Machine-learning estimates, not calculations

ML-estimated r²SCAN+rVV10 run on Ca3BiN(110)/Sc2Te3(001) stack finished: work of separation per unit area = 0.84 J/m^2
ML-estimated r²SCAN+rVV10 run on Hf2Ge(112)/LaZn5(0001) stack finished: work of separation per unit area = 3.55 J/m^2
ML-estimated r²SCAN+rVV10 run on P-6m2 MoP(0001) on R-3m RbLuO2(10-14) (remark: this method failed a lab check: work of separation) finished: work of separation per unit area = 1.02 J/m^2
ML-estimated r²SCAN+rVV10 run on Ti2O(10-10)/AgGaTe2(110) stack (remark: this method failed a lab check: work of separation) finished: work of separation per unit area = 2.59 J/m^2